A fitted model's guesses for real and hypothetical materials (not simulated directly)

Formula & Space group & Theory & Predicted band gap [eV] \\
\hline
orthorhombic SnZn2TiGeO7 & Cmcm, No. 63 & ML-DD-r2SCANH with spin-orbit coupling & 4.47 \\
orthorhombic CaHF3 & Pnma, No. 62 & ML-HSE06 hybrid DFT & 9.97 \\
triclinic W7Se2O28 & P1, No. 1 & ML-HSE06+D3 & 2.41 \\
orthorhombic ordered Mg0.25Cd0.75O & Pmmm, No. 47 & ML-HSE06 hybrid DFT & 1.30 \\
monoclinic RbKOHBr & P21/m, No. 11 & ML-HSE06 hybrid DFT & 5.03 \\
triclinic TiGaCa2Si2O9F & P-1, No. 2 & ML-HSE06 hybrid DFT & 5.02 \\
In7AsP6 & I-4m2 & ML-HSE06 hybrid DFT & 1.26 \\
rhombohedral P4S10 (phosphorus pentasulfide) & R3, No. 146 & ML-HSE06 hybrid DFT & 3.35 \\
monoclinic GaFeAs2O8 & P21/m, No. 11 & ML-HSE06 hybrid DFT & 3.91 \\
orthorhombic CoMg2La & Cmcm, No. 63 & ML-HSE06 hybrid DFT & 0.00 \\
tetragonal BiPd4Cu2Sb3 & P-4m2, No. 115 & ML-HSE06 hybrid DFT & 0.00 \\
In2MoRuSe6 & P-1 & ML-HSE06 hybrid DFT & 0.59 \\